Surrogate-model predictions

At the ML-predicted HSE06 level, the Be-N pair (Be_i–N_i) in 4H-silicon carbide (space group P63mc) shows a binding energy (positive if they attract) (Be_i(0) + N_i(-1) → Be_i–N_i(-1)) of 1.54 eV.